Properties predicted by machine learning (not first-principles results):

[ML-r2SCAN+U] CrSO4 (Pnma): direction-averaged coefficient of linear thermal expansion (CLTE) at 300 K = 12.5 ppm/K
[ML-r2SCAN+rVV10] La57Ge13Se30 glass (at.%) (remark: a learned potential made the glass): ΔEf = -1.35 eV atom⁻¹
[ML-r2SCAN+rVV10 with HSE06 band edges] monolayer WSi2N4 on Ta(110) (remark: this method failed a lab check): barrier height ΦBn = 1.29 eV
[ML-DFT (r2SCAN)] CdPd2Ga (Fm-3m), neutral Pd vacancy defect, Pd-rich growth conditions: defect formation energy = 0.75 eV
[ML-RPBE] RuSi2(111) slab (Fm-3m): adsorption energy of HCOO calculated with the RPBE functional = -1.34 eV
[ML-r2SCAN+rVV10] Ge20As3Te22Se55 glass (at.%) (remark: a learned potential made the glass): ΔEf = -0.09 eV atom⁻¹
[ML-DFT (r2SCAN)] Zr6Rh5Pd (C2/m): Drude plasma frequency = 3.49 eV
[ML-DFT (r2SCAN)] Sc2CrBe6(100) slab (Pbam): WF = 3.75 eV
[ML-r2SCAN+rVV10] amorphous Sb57Te43 oxide (remark: a learned potential made the glass): ΔEf = -1.28 eV atom⁻¹
[ML-r2SCAN+rVV10] C4H14Cl2N2O (C2/c): estimated Eg = 5.85 eV
[ML-DFT (r2SCAN)] Ti8SiPt4AuC4 (P-6m2): Drude plasma frequency = 3.12 eV
[ML-r2SCAN+rVV10] hexagonal Nb2GaC(0001)/cubic SiGe(110) interface (remark: this method failed a lab check): work per unit area to separate the interface into two free surfaces = 3.89 J/m²
[ML-HSE06+SOC] In0.1875Al0.125Ga0.6875As/Zn0.4375Cd0.3125Mg0.25Se0.5625Te0.4375 on AlAs0.25Sb0.75(001) (remark: this method failed a lab check): valence band offset (In0.1875Al0.125Ga0.6875As relative to Zn0.4375Cd0.3125Mg0.25Se0.5625Te0.4375) = 0.70 eV
[ML-DFT (r2SCAN)] bcc tantalum metal, In in dilute solid solution: solution energy relative to the elemental solute = 0.12 eV
[ML-r2SCAN+U] RbCuCrF6 (C2), at 300 K: isotope-pure lattice thermal conductivity (LTC) = 1.21 W m⁻¹ K⁻¹
[an ML model of the study of adsorption in HSE06+D4 (starting from r2SCAN's structures)] La2In(11-20) slab (P6_3/mmc): hydrogen adsorption energy E_ads at the HSE06-D4 level = -1.06 eV
[ML-DFT (r2SCAN)] crystalline Rh3Nb/a-ZrO2 gate stack, with 7 O/nm² at the interface (remark: a learned potential made the glass): unrelaxed W_sep = 3.55 J/m²
[ML-DFT (r2SCAN)] Zn3(PO4)2 (I41/a): r2SCAN-BTE orientationally averaged lattice thermal conductivity at 300 K in the isotopically pure limit = 1.41 W m⁻¹ K⁻¹
[ML-DFT (PBEsol)] La2Ni2Zn (Cmmm): compression modulus = 70 GPa
[ML-r2SCAN+rVV10] Th3ScPd2 (Ibam), neutral Sc vacancy defect, Sc-rich growth conditions: defect formation energy = 2.05 eV
[ML-DFT (r2SCAN)] Ca3CN2 (Immm): shear modulus G = 35.5 GPa
[an ML model of a learned potential] Si0.5Y0.43Al0.07O1.21N0.36 glass: density (d) = 3.88 g/cm^3
[ML-DFT (PBEsol)] YRuSi (P4/nmm): resistivity ρ at 300 K = 38.0 μΩ·cm
[ML-DFT (r2SCAN)] FrSn4(PO4)3 (Pbcn): average electron effective mass = 1.13 m0
[ML-DFT (r2SCAN)] Ba6Ni2O9 (Pmmm): Drude plasma frequency = 1.30 eV
[ML-r2SCAN+rVV10] amorphous Ge16S73Te11 (remark: a learned potential made the glass): mass per unit volume = 2.86 g/cm^3
[ML-r2SCAN+rVV10] barium superoxide (I4_1/amd): estimated Eg = 0.25 eV
[ML-HSEsol] Ag8AuMg15Ga7SnTe32 (P1): estimated Eg = 1.46 eV
[ML-hybrid DFT (HSE06)] Pa4Cu6Si4S11O10 (I-42m): formation energy from the elements = -1.92 eV atom⁻¹
[ML-DFT (r2SCAN)] Ta3GeAs5(210) slab (Pm): DFT-r2SCAN CO adsorption energy = -1.38 eV
[ML-r2SCAN+rVV10 with HSE06 band edges] ML PdSe2 contacted by Ir(110) (remark: this method failed a lab check): barrier height ΦBn = 1.04 eV
[ML-r2SCAN+rVV10] hexagonal NbN(10-10)/tetragonal CuInS2(110) interface (remark: this method failed a lab check): work per unit area to separate the interface into two free surfaces = 0.60 J/m²